Surrogate-model predictions

Calculations on cesium oxide (10-14)/gallium arsenide (100) with surrogate r2SCAN+rVV10 yield a work of separation of 1.11 J/m².
With surrogate r2SCAN+rVV10, we obtain for P4/mmm NbRu(110) on Pnma AlO2H(100) (remark: this method failed a lab check: work of separation) a work of separation of 1.21 J/m².
Calculations on FeSi-type cobalt monosilicide (001) with a copper(111) overlayer with surrogate r2SCAN+rVV10 (remark: this method has passed no lab check, and failed one on pairs that react) yield a work of separation of 3.27 J/m².
Calculations on P63/mmc Sr(10-11) on I4/mmm In(001) with surrogate r2SCAN+rVV10 yield a work of separation of 1.41 J/m².
With surrogate r2SCAN+rVV10, we obtain for Co2MnAl(111)/Ti3O(10-10) a work of separation of 4.26 J/m².
Calculations on pentavanadium trisilicide (100)/erbium arsenide (100) with surrogate r2SCAN+rVV10 yield a work of separation of 2.42 J/m².
With surrogate r2SCAN+rVV10, we obtain for WSi-terminated W5Si3-type pentatungsten trisilicide (110) with a platinum(001) overlayer (remark: this method has passed no lab check, and failed one on pairs that react) a work of separation of 5.38 J/m².
With surrogate r2SCAN+rVV10, we obtain for Fm-3m Pt(111) on Fm-3m TmN(100) (remark: this method failed a lab check: work of separation) a work of separation of 2.75 J/m².
Calculations on Ccce AuSn4(001) on P63/mmc GaSe(0001) with surrogate r2SCAN+rVV10 (remark: this method failed a lab check: work of separation) yield a work of separation of 0.3 J/m².
With surrogate r2SCAN+rVV10, we obtain for antifluorite-type lithium oxide (111) with an osmium(0001) overlayer (remark: this method failed a lab check: a work of adhesion's change between two substrates) a work of separation of 0.84 J/m².
With surrogate r2SCAN+rVV10, we obtain for P63/mmc Na3P(0001) on I4/mmm Sr4As2O(101) a work of separation of 0.82 J/m².
With surrogate r2SCAN+rVV10, we obtain for Gd3BiO3(100)/lithium bromide (100) a work of separation of 0.59 J/m².
With surrogate r2SCAN+rVV10, we obtain for Fm-3m Pd(110) on R-3m Th3N4(0001) (remark: this method failed a lab check: work of separation) a work of separation of 2.22 J/m².
Calculations on tribarium silicate (110)/hexagonal gallium nitride (11-20) with surrogate r2SCAN+rVV10 yield a work of separation of 1.75 J/m².
With surrogate r2SCAN+rVV10, we obtain for RbLaS2(0001)/Ga4GeO8(001) a work of separation of 0.37 J/m².
Calculations on iridium(110)/tantalum hemicarbide (0001) with surrogate r2SCAN+rVV10 yield a work of separation of 6.85 J/m².